ML estimates for real and hypothetical materials.

Calculations on monoclinic HfLa₂O₅ (space group C2/c) with ML-DFT-r2SCAN yield a static dielectric constant κ of 28.5.

Calculations on a tellurium monovacancy in orthorhombic Ga₂TeSe₂ (space group Immm) with ML-r2SCAN+rVV10 with HSE06 band edges (remark: further charges may be stable) yield an ε(1+/0) − Ev of 0.40 eV.

With ML-r2SCAN+rVV10, we obtain for a film of platinum(110) (Fm-3m) on Zr₃O(11-23) (R-3c), coincidence cell 2 (remark: this method failed a lab check) a work of separation W_sep of 5.80 J/m^2.

With ML-r2SCAN+rVV10, we obtain for amorphous Hf₀.₈₁Zr₀.₁₃Zn₀.₀₆O₁.₀₃₁N₀.₆₀₆ (remark: a learned potential made the glass) a mass density of 9.24 g/cc.